ML-HSE06 gives AsFS₂Sr [P4/nmm, No. 129] a predicted band gap of 0.5 eV. ML-r²SCAN predicts that a Mg₂Sn₃Zn(112̄3) slab [R3̄m, No. 166] has a work function φ of 4.0 eV. ML-r²SCAN predicts that Li₁₄N₁₄O₃₁U [C2/c, No. 15] has an ε_∞ of 2.8. an ML model of a dielectric-dependent hybrid+SOC predicts that BaTiO3/KNb0.5Sb0.5O3 on KNbO3(001) (remark: this method failed a lab check) has a conduction band lineup (KNb₀.₅Sb₀.₅O₃ measured from BaTiO₃) of 0.7 eV. ML-r²SCAN gives Ca3Ag2Al [P4/mmm] a ΔE_f of -0.3 eV per atom. ML-r²SCAN predicts that a-Fe₀.₅₃Zr₀.₁₄B₀.₃₁N₀.₀₂ (remark: a learned potential made the glass) has an energy of formation from the elements of -0.1 eV per atom. ML-r²SCAN predicts that Be dissolved in Co (hcp) at 550 K has a free energy of grain boundary segregation of -0.3 eV. ML-r²SCAN+rVV10 predicts that S₄Sn₃ [C2/m, No. 12] has a Tr(κ_L)/3 of the isotopically pure material at 300 K (BTE, r2SCAN functional) of 1.3 W/mK. ML-r²SCAN predicts that a tetragonal potassium borohydride(110) slab (from the bulk band edges) has an ionization potential (IP) of 7.2 eV. ML-r²SCAN+rVV10 gives Tl12Bi3Te2Br3O15 [P4/nmm] a Tr(κ_L)/3 of the isotopically pure material at 300 K (BTE, r2SCAN functional) of 0.6 W/mK. ML-r²SCAN gives MnOS₃Sr₂ [C2/c, No. 15] a B_0 of 55 GPa. ML-r²SCAN+rVV10 predicts that 1L-MoSSe (Se side down) in contact with Ti₃C₂Cl₂ has a work of separation without relaxation of 0.3 J m-2. ML-r²SCAN predicts that amorphous Ti29Bi27Zr44 (remark: a learned potential made the glass) has a density of 7.6 g/cm^3. ML-HSE06 predicts that La₂NpO₈Tl [P2/m, No. 10] has an ε_∞ of 4.9. ML-r²SCAN with HSE06 band edges gives O vacancy in K6AlVO6 [Cm] (in the growth that favours it most) (remark: further charges may be stable) a formation energy for E_F in the middle of the band gap of 1.3 eV. ML-r²SCAN predicts that Y3Zr on amorphous Al2O3 with 2 O/nm² between them (remark: a learned potential made the glass; this method failed a lab check) has an EWF of 3.4 eV.